Task: estimate the ML-r2SCAN result for PrNi3Ta6 [Pmmn].
Answer: mean atomic volume 17 Å^3/atom

Q: What does ML-r2SCAN give for ZrSnGe [P-1]?
A: The mean atomic volume is 21 Å^3/atom.

Task: estimate the ML-r2SCAN result for TiSnB2 [I4_1md].
Answer: mean atomic volume 12 Å^3/atom

Task: estimate the ML-r2SCAN result for Mg2TaSi [P2_1/m].
Answer: mean atomic volume 18 Å^3/atom